Estimates for ideal, clean interfaces

crystal	method	remark	result
film of BaSnO3 (110) on SrS2 (001)	surrogate r²SCAN+rVV10	-	work per unit area to separate the interface into two free surfaces 1.45 J/m^2
P63/mmc Cr2AlC(0001) on Imm2 Cu2GeTe3(101)	surrogate r²SCAN+rVV10	-	work per unit area to separate the interface into two free surfaces 3.08 J/m^2
film of SrAu2O4 (112) on ScAuSn (110)	surrogate r²SCAN+rVV10	-	work per unit area to separate the interface into two free surfaces 3.44 J/m^2
film of SrPd2 (110) on Cu3Au (100)	surrogate r²SCAN+rVV10	-	work per unit area to separate the interface into two free surfaces 2.74 J/m^2
film of Ru5Si3 (010) on YSF (0001)	surrogate r²SCAN+rVV10	this method failed a lab check: work of separation	work per unit area to separate the interface into two free surfaces 0.77 J/m^2
film of MgPd (111) on HoTl (111)	surrogate r²SCAN+rVV10	-	work per unit area to separate the interface into two free surfaces 2.62 J/m^2
film of Ag3Sn (001) on Sm2O2S (01-11)	surrogate r²SCAN+rVV10	this method failed a lab check: work of separation	work per unit area to separate the interface into two free surfaces 0.66 J/m^2
CuZn(110) on V-ended V3Si(001) (A15 structure)	surrogate r²SCAN+rVV10	this method has passed no lab check, and failed one on pairs that react	reversible work per unit area to separate the interface into two free surfaces 3.28 J/m^2